Formula	Space group	Theory	Percentage of solar radiation absorbed by an opaque slab [%]
Pd5Zn4In	P4/mmm	ML-DFT (r2SCAN)	29.1
HfMgBe4FePd3	F-43m	ML-DFT (r2SCAN)	39.8